crystal  space group  system  theory  surface energy [J/m²]
Be6ZnNi3Mo2N9  P2/m  (001) surface  ML-r²SCAN  1.37
intermetallic Ni2Mg3Ga  P4/mmm, No. 123  (001) slab  ML-r²SCAN  0.95
MnSn3P4O16  Pm, No. 6  (10-2) slab  ML-r²SCAN  0.46
intermetallic Ca7LaPd8  Pm-3m, No. 221  (110) slab  ML-r²SCAN  0.80
yttrium terbium oxide (Y4Tb2O9)  P1, No. 1  (1-12) slab  ML-r²SCAN  1.22
ZnGa2GeN4  Pmn21  (010) surface  ML-r²SCAN  1.60
BaP2O6  C222  (001) surface  ML-r²SCAN  0.62
intermetallic Ca5YMnCd2  P6_3/mmc, No. 194  (0001) slab  ML-r²SCAN  0.61